Estimates, from a fitted model

For each compound: ML-estimated Young's modulus [GPa]; ML-estimated bulk modulus K [GPa]
Ca2MgReS6 is 78 63
SrGd1.84Dy0.16Al2O7 is 260 175
HfCoAs is 240 176
BaBF<sub>5</sub> is 52 41.9
Ti<sub>0.94</sub>In<sub>0.06</sub> is 120 106
ZrTiAsC is 260 166
Fd-3m LiOs2 is 220 222
TeIr<sub>2</sub> is 120 105
Im-3m Mg0.9Sc0.1 is 59 39.4
NbC<sub>0.8836</sub>N<sub>0.0564</sub> is 450 286
Hf<sub>0.8</sub>Ni<sub>2</sub>Sn<sub>2.2</sub> is 160 133
Ti0.66V0.34C is 480 254
Sm<sub>4</sub>Ni<sub>2</sub>Sn<sub>0.9535</sub>Al<sub>0.0195</sub>Ge<sub>4</sub> is 120 88
Fe<sub>23</sub>C<sub>6</sub> (Fm-3m, cubic) is 190 173
Fe3.92Ge0.08O0.95 is 120 142
InSn<sub>4</sub>H<sub>13</sub> is 17 10.1
NdGa3 is 100 70
ScZn3 is 130 88
VNbCr<sub>2</sub>O<sub>8</sub> is 190 118
Re(FeB)<sub>2</sub> (Cmmm, orthorhombic) is 360 287
Ba<sub>0.8</sub>Sr<sub>0.2</sub>LaCo<sub>2</sub>O<sub>6</sub> is 190 146
Lu<sub>2</sub>Al<sub>4</sub>Pd<sub>5</sub> is 130 136
ZrZnSi is 220 123
NbGe is 230 171
Co<sub>21</sub>Ge<sub>2</sub>B<sub>6</sub> is 230 230
YbAlCu2 is 100 87
Ni<sub>3</sub>In<sub>14</sub> (Fddd, orthorhombic) is 68 63
As<sub>2</sub>Mn is 130 68
Ca2NiN2Cl is 90 64
ZrTaTiNbVC5 is 460 261
Lu<sub>2</sub>Zn is 80 62
Ba<sub>4</sub>Y<sub>4</sub>Sb<sub>2</sub>O<sub>15</sub> is 170 133